Neural-network predictions (not calculations):

We ran ML-r²SCAN shifted to the HSE06 gap on NaNbSO6 [#163] and found that its refractive index at long wavelengths is 1.90.